Surrogate-model predictions

Fm-3m Au(100) on R-3m NaHoS2(10-11) was studied in ML-estimated r2SCAN+rVV10 (remark: this method failed a lab check: work of separation), where its work of separation (WoS) equals 0.93 J m-2.
Within ML-estimated r2SCAN+rVV10, MgAg(100) grown on Nb3Te4(10-10) is found to have a work of separation (WoS) of 1.09 J m-2.
P63/mmc CuScO2(10-10) on Fm-3m Ar(111) was studied in ML-estimated r2SCAN+rVV10, where its work of separation (WoS) equals 0.15 J m-2.
Ag(100) grown on SrMg2As2(10-11) was studied in ML-estimated r2SCAN+rVV10 (remark: this method failed a lab check: work of separation), where its work of separation (WoS) equals 1 J m-2.
Within ML-estimated r2SCAN+rVV10, Nb2GaC(0001) grown on BaH2(100) (remark: this method failed a lab check: work of separation) is found to have a work of separation (WoS) of 1.87 J m-2.
LiOH(001) grown on K2PtCl4(001) was studied in ML-estimated r2SCAN+rVV10, where its work of separation (WoS) equals 0.3 J m-2.
Within ML-estimated r2SCAN+rVV10, Pmmn Ag3Sn(021) on Pnma PtGe(011) is found to have a work of separation (WoS) of 1.58 J m-2.
P63/mmc Ti2AlC(0001) on P63/mmc Tl(0001) was studied in ML-estimated r2SCAN+rVV10, where its work of separation (WoS) equals 2.41 J m-2.
Within ML-estimated r2SCAN+rVV10, P63/mcm Ti5Si3(10-11) on Fm-3m Co(111) is found to have a work of separation (WoS) of 4.09 J m-2.
Cs2PbCl6(111) grown on CaAgP(10-10) was studied in ML-estimated r2SCAN+rVV10, where its work of separation (WoS) equals 1.63 J m-2.
Within ML-estimated r2SCAN+rVV10, CoSn2(110) grown on HoTl(111) is found to have a work of separation (WoS) of 2.61 J m-2.
Within ML-estimated r2SCAN+rVV10, Bi(0001) on TiAl-ended Ti3AlC(111) (antiperovskite structure) (remark: this method has passed no lab check, and failed one on pairs that react) is found to have an interfacial cleavage energy of 1.45 J m-2.
Pb(001)/PtSi(011) (MnP type) was studied in ML-estimated r2SCAN+rVV10 (remark: this method has passed no lab check, and failed one on pairs that react), where its interfacial cleavage energy equals 1.35 J m-2.
Within ML-estimated r2SCAN+rVV10, I4/mmm TiGa3(112) on I4/m Hf5Te4(100) is found to have a work of separation (WoS) of 1.13 J m-2.
Nb(110)/Mg-ended MgB2(0001) (aluminium diboride type) was studied in ML-estimated r2SCAN+rVV10 (remark: this method has passed no lab check, and failed one on pairs that react), where its interfacial cleavage energy equals 2.86 J m-2.
Within ML-estimated r2SCAN+rVV10, HfC(100) grown on KAlF4(001) (remark: this method failed a lab check: work of separation) is found to have a work of separation (WoS) of 0.22 J m-2.